# Surrogate-model predictions for real and hypothetical materials

La₄Ti₃O₁₂(0001)/CuBSe₂(101) by ML-r2SCAN+rVV10 (remark: this method failed a lab check) => separation work 0.91 J m-2
amorphous Ta₀.₆₆Ba₀.₃₁Bi₀.₀₃O₂.₀₀₅ by ML-r2SCAN+rVV10 (remark: a learned potential made the glass) => E 63 GPa
ordered Al₂.₅In₀.₅P₂ (Cm) by ML-r2SCAN+rVV10 => predicted band gap 0.28 eV
niobium platinum nitride Nb₂PtN (Cmcm) by ML-r²SCAN => predicted band gap 0.00 eV
H solute in Ni at 400 K by ML-r²SCAN => free energy change per solute atom on segregation from the bulk to grain boundaries -0.32 eV
indium gallium aluminum arsenide In₃Ga₂Al₄As₉ (Imm2), V_In center by ML-HSE06 (remark: further charges may be stable) => (0/+1) CTL above the VBM 0.45 eV
tantalum mercury carbide Ta₂HgC (P6₃/mmc) by ML-r²SCAN => elastic shear modulus 94 GPa
Be5Ge3Se16 (R-3) by ML-r²SCAN => E_form -0.43 eV atom⁻¹